CaLa2Y3Sc2S8 (I4mm) by ML-r²SCAN+rVV10 -> predicted energy band gap 0.00 eV
LuCa2SbO6 (R-3) by ML-DFT-r2SCAN -> predicted energy band gap 4.52 eV
Zr4PdAg3 (I4/mmm) by ML-DFT-r2SCAN -> predicted energy band gap 0.00 eV
Tm$_5$Lu$_5$Si$_6$ (P6$_3$/mcm) by ML-DFT-r2SCAN (remark: 4f levels left out) -> predicted energy band gap 0.00 eV
CrW$_2$Ba$_2$S$_4$ (R3m) by ML-r²SCAN+rVV10 -> predicted energy band gap 0.00 eV
In$_5$BiSe (I4mm) by ML-r²SCAN+rVV10 -> predicted energy band gap 0.00 eV
LiUCo$_2$B$_8$ (Pmc2$_1$) by ML-DFT-r2SCAN -> predicted energy band gap 0.00 eV
Tm2HfN3 (Immm) by ML-DFT-r2SCAN (remark: 4f levels left out) -> predicted energy band gap 0.00 eV
Sc$_4$CuAuC$_2$ (P3) by ML-DFT-r2SCAN -> predicted energy band gap 0.00 eV
MgIn$_2$Cu$_2$ (P4/mbm) by ML-DFT-PBEsol -> predicted energy band gap 0.00 eV
Ru4AuGa5 (P4/mmm) by ML-DFT-r2SCAN -> predicted energy band gap 0.00 eV
Mg$_2$SnS$_5$ (P2$_1$2$_1$2) by ML-r²SCAN+rVV10 -> predicted energy band gap 1.73 eV